According to ML-r2SCAN meta-GGA, CsVO2F2 [Pnma] has an ionic dielectric constant of 6.
At the ML-r2SCAN+U level, Al2VO4 [C2/m] (T = 300 K) shows a phonon thermal conductivity of 35 W/(m K).
According to ML-r2SCAN meta-GGA, In2AlO4 [P-1] has a specific heat at constant volume at 298 K of 0.41 J/(g K).
At the ML-r2SCAN meta-GGA level, Sr4YGe7Pd8 [Cmce] shows a tensile modulus of 89 GPa.
According to ML-r2SCAN+U+rVV10, In3NpBr6 [P2_1/c] has an energy separation to the next valence band of the same spin of 0.00 eV.
At the ML-HSE06 hybrid DFT level, Ba2CdSbP [Cmc2_1] shows an estimated lowest direct bandgap including spin-orbit interaction of 0.9 eV.
At the ML-r2SCAN meta-GGA level, Pd2SbAs [P-6m2] shows an optical absorption per unit volume of a small spherical particle in water between 400 and 700 nm of 20 μm²/μm³.
At the ML-HSE06 hybrid DFT level, Cs2Na2MoWO8 [P-1] shows an estimated direct band gap of 5.7 eV.
At the ML-r2SCAN meta-GGA level, Sr2YInS5 [Cmc2_1] shows a r2SCAN gap without SOC of 2.4 eV.
According to ML-r2SCAN meta-GGA, Pd3Sr2S2 [R-3m] has a reflectance R(λ_dip) of 27 %.
According to ML-r2SCAN meta-GGA, Al3Zn3NiIrPt2 [P3m1] has a reflectivity at 450 nm of 47 %.
At the ML-HSE06 + spin-orbit coupling level, the InGaN (In fraction 0.0625)–In0.0625Al0.6875Ga0.25N heterointerface grown on GaN(10−10) shows an estimated energy gap of the first layer of 3.0 eV.
According to ML-r2SCAN + spin-orbit coupling, Na3LiZr2S6 [C2/m] has a SOC-induced spin-splitting parameter α (conduction band) of 0.000 eV Å.
At the ML-r2SCAN meta-GGA level, Lu2Rh9B6 [P6/mmm] (remark: probably metallic, and in good metals electrons carry most of the heat) shows a minimum lattice thermal conductivity of 1.3 W/(m K).
At the ML-r2SCAN meta-GGA level, PuTl5V2Cl12 [P-1] shows a separation between the lowest conduction band and the next one of the same spin of 0.1 eV.
According to ML-r2SCAN + spin-orbit coupling, CsBaAlH6 [F-43m] has a spin splitting of the conduction band of 0 meV.
According to ML-r2SCAN meta-GGA, Ca2SnIrO6 [P2_1/c] has an energy separation to the next valence band of the same spin of 0.01 eV.
According to ML-r2SCAN shifted to the HSE06 gap, RbAl3P6O20 [C222_1] has a long-wavelength refractive index of 1.52.
According to ML-HSE06 + spin-orbit coupling, the In0.375Ga0.625As0.1875P0.8125–GaAsSb (Sb fraction 0.3125) heterointerface grown on GaAs(110) has an estimated energy gap of the first layer of 1.8 eV.
According to ML-HSE06 + spin-orbit coupling, the Zn0.1875Mg0.8125S0.0625Se0.9375–InAsP (P fraction 0.1875) heterointerface grown on InP(001) has an estimated energy gap of the second layer of 0.55 eV.
At the ML-r2SCAN meta-GGA level, TaCo3B2 [R-3m] shows a largest principal value of ωp of 4.0 eV.
At the ML-r2SCAN meta-GGA level, Y2Mg10W6F5 [P4_2/nnm] shows a crystal density of 7.2 g cm⁻³.
According to ML-r2SCAN meta-GGA, PrTi2TeP2 [Pm] has a largest principal value of ωp of 2.5 eV.
At the ML-r2SCAN meta-GGA level, Rb2Fe5O9 [P4/mmm] shows a mean atomic volume of 13 Å³ per atom.